Learned estimates of DFT results for real and hypothetical materials (not first-principles results).

[ML-r2SCAN] Mg23La6Te (Fm-3m): shear modulus = 23.6 GPa
[ML-r2SCAN+U] Ta4Ca5O15 (P-3m1): shear modulus = 74 GPa
[ML-r2SCAN+U] CaCrC2O6 (Cc): shear modulus = 31.8 GPa
[ML-r2SCAN] Zn2Ir2La3Si4 (Immm): shear modulus = 63 GPa